Compound & Space group & Functional & Pugh's ratio B/G \\
\hline
Mg6Be12Al3Pd9W & P1 & ML-r²SCAN & 2.1 \\
Zr3RhGe & P21/m & ML-r²SCAN & 2.8 \\
Ca15Mg5Ni16Pt24 & R-3m & ML-r²SCAN & 2.3 \\
MgGeB2O5 & P-1 & ML-r2SCAN+U & 1.6 \\
YAl2Au & Fm-3m & ML-r²SCAN & 2.4 \\
NiInF5 & C2/c & ML-r²SCAN & 2.5 \\
CaLa5In3 & P-62m & ML-r²SCAN & 1.8 \\
Y2MgIn2Ni2 & P-62m & ML-r²SCAN & 2.5 \\
Y4MgRu3 & P4/mmm & ML-r²SCAN & 2.2 \\
AsBS4 & I41/amd & ML-r²SCAN & 1.8 \\
RbTi2Tl4O11 & R3 & ML-r2SCAN+U & 3.0 \\
K4ZnAs2 & R-3m & ML-r2SCAN+rVV10 & 2.2 \\
Th2GaB & P63/mmc & ML-r²SCAN & 2.2 \\
Y2MnNiGa4 & Amm2 & ML-r²SCAN & 1.6 \\
VZrAl & P63/mmc & ML-r²SCAN & 1.5 \\
C18H12CrIN6S2 & P-1 & ML-r2SCAN+rVV10 & 2.3 \\
SrC6 & P63/mmc & ML-r²SCAN & 1.5 \\
Y3ZnIn2 & Cmmm & ML-r²SCAN & 2.0 \\
Mn2AlGe2 & C2/m & ML-r²SCAN & 1.4 \\
Ca7MnN6 & Pbcn & ML-r²SCAN & 1.8 \\
Si3Ir17Ru13 & P-4m2 & ML-r²SCAN & 1.7 \\
Y4SbPS2 & P2/m & ML-r²SCAN & 1.5 \\
La2I4AlGe3 & P-4m2 & ML-r²SCAN & 2.0 \\
V6CrAl2 & P-3m1 & ML-r²SCAN & 1.9 \\
SrY8MgGa6Rh & P21/m & ML-r²SCAN & 1.9 \\
Ba3SrIn4 & P4/mmm & ML-r²SCAN & 1.6 \\
Pd8SnTe2 & C2/m & ML-r²SCAN & 4.3 \\
Na3SrLiInP3 & P-1 & ML-r²SCAN & 1.5 \\
Hf12Bi4IrRu & P6/mmm & ML-r²SCAN & 2.1 \\
Mg12Zn3CuAg6Ir2 & P3m1 & ML-r²SCAN & 2.5 \\
TcFe2 & P6/mmm & ML-r²SCAN & 2.2 \\
CaZn2AsP & I4mm & ML-r²SCAN & 2.1 \\